Output of a DFT surrogate for materials that may not exist (not first-principles results):

## Sr2PuMg4V2F19 in Cmmm, at 300 K
ML-r²SCAN+U results
heat capacity weighted anharmonic linewidth percent of frequency: 3.99

## Sr$_4$Zr$_2$BeCdSe$_{10}$ in Cmc2$_1$, No. 36, temperature: 300 K
ML-DFT (r2SCAN) results
heat capacity weighted anharmonic linewidth percent of frequency: 3.81

## VPS$_4$ in C2/m, No. 12, temperature: 300 K
ML-r²SCAN+rVV10 results
heat capacity weighted anharmonic linewidth percent of frequency: 1.06

## MgSc$_3$V$_3$SO$_{16}$ in Cmcm, No. 63, temperature: 300 K
ML-DFT (r2SCAN) results
heat capacity weighted anharmonic linewidth percent of frequency: 2.69

## WMgF$_6$ in R$\bar{3}$, No. 148, temperature: 300 K
ML-r²SCAN+U results
heat capacity weighted anharmonic linewidth percent of frequency: 4.61

## TeS$_2$ in C2, No. 5, temperature: 300 K
ML-r²SCAN+rVV10 results
heat capacity weighted anharmonic linewidth percent of frequency: 2.71

## Gd$_2$MnSnO$_6$ in R3, No. 146, temperature: 300 K
ML-r²SCAN+U results
heat capacity weighted anharmonic linewidth percent of frequency: 2.49

## Mg2FeCr3Te8 in R-3m, at 300 K
ML-DFT (r2SCAN) results
heat capacity weighted anharmonic linewidth percent of frequency: 1.51

## Al2ZrO5 in Cmcm, at 300 K
ML-DFT (r2SCAN) results
heat capacity weighted anharmonic linewidth percent of frequency: 2.95

## CsRbS in P4/nmm, No. 129, temperature: 300 K
ML-r²SCAN+rVV10 results
heat capacity weighted anharmonic linewidth percent of frequency: 6.39

## Li$_2$MgZrO$_4$ in P2$_1$/c, No. 14, temperature: 300 K
ML-DFT (r2SCAN) results
heat capacity weighted anharmonic linewidth percent of frequency: 5.09

## SrMnP$_2$O$_7$ in P2$_1$/c, No. 14, temperature: 300 K
ML-r²SCAN+U results
heat capacity weighted anharmonic linewidth percent of frequency: 2.44

## Ba$_2$MgIn$_2$P$_4$ in C2/m, No. 12, temperature: 300 K
ML-DFT (r2SCAN) results
heat capacity weighted anharmonic linewidth percent of frequency: 5.04

## KCl3O8 in P-4, at 300 K
ML-DFT (r2SCAN) results
heat capacity weighted anharmonic linewidth percent of frequency: 7.44

## IrSn6Br3 in R-3c, at 300 K
ML-r²SCAN+rVV10 results
heat capacity weighted anharmonic linewidth percent of frequency: 3.53

## BaGa$_2$Se$_4$ in P4/nbm, No. 125, temperature: 300 K
ML-r²SCAN+rVV10 results
heat capacity weighted anharmonic linewidth percent of frequency: 1.36

## KBa$_3$V$_2$Cu$_2$F$_{18}$ in C2/c, No. 15, temperature: 300 K
ML-r²SCAN+U results
heat capacity weighted anharmonic linewidth percent of frequency: 7.00

## Al3Ga3C3N2 in P1, at 300 K
ML-DFT (r2SCAN) results
heat capacity weighted anharmonic linewidth percent of frequency: 0.38

## RbAu2AsS10 in Pc, at 300 K
ML-DFT (r2SCAN) results
heat capacity weighted anharmonic linewidth percent of frequency: 4.95

## MoCoRuO6 in P312, at 300 K
ML-r²SCAN+U results
heat capacity weighted anharmonic linewidth percent of frequency: 2.11

## Cs2Se5 in P212121, at 300 K
ML-r²SCAN+rVV10 results
heat capacity weighted anharmonic linewidth percent of frequency: 4.77

## Te$_3$W$_2$Se$_3$O$_{12}$ in P1, No. 1, temperature: 300 K
ML-r²SCAN+U results
heat capacity weighted anharmonic linewidth percent of frequency: 3.98

## Sc$_2$Mn$_3$V$_3$O$_{13}$ in C2/c, No. 15, temperature: 300 K
ML-r²SCAN+U results
heat capacity weighted anharmonic linewidth percent of frequency: 2.78

## SrCaCdSb$_2$ in Cmc2$_1$, No. 36, temperature: 300 K
ML-r²SCAN+rVV10 results
heat capacity weighted anharmonic linewidth percent of frequency: 2.17

## rock-salt-derived Mg$_2$NbN$_3$ in C2/m, No. 12, temperature: 300 K
ML-DFT (r2SCAN) results
heat capacity weighted anharmonic linewidth percent of frequency: 2.78

## Rb$_2$(SH)Br in P2$_1$/m, No. 11, temperature: 300 K
ML-r²SCAN+rVV10 results
heat capacity weighted anharmonic linewidth percent of frequency: 6.80

## Mn$_2$Zn$_2$Ga$_8$Sn$_2$TeS$_{19}$ in P$\bar{1}$, No. 2, temperature: 300 K
ML-r²SCAN+rVV10 results
heat capacity weighted anharmonic linewidth percent of frequency: 1.79

## MgCrO$_4$ in C2/m, No. 12, temperature: 300 K
ML-DFT (r2SCAN) results
heat capacity weighted anharmonic linewidth percent of frequency: 7.12

## Ag$_2$Si$_3$O$_7$ in Cmc2$_1$, No. 36, temperature: 300 K
ML-DFT (r2SCAN) results
heat capacity weighted anharmonic linewidth percent of frequency: 5.31

## Li10Mg4O9 in P42/nmc, at 300 K
ML-DFT (r2SCAN) results
heat capacity weighted anharmonic linewidth percent of frequency: 2.17

## ReMo$_2$O$_6$ in P$\bar{3}$1m, No. 162, temperature: 300 K
ML-r²SCAN+U results
heat capacity weighted anharmonic linewidth percent of frequency: 0.65

## C$_9$H$_{14}$N$_2$O$_6$ in P2$_1$, No. 4, temperature: 300 K
ML-DFT (r2SCAN) results
heat capacity weighted anharmonic linewidth percent of frequency: 5.80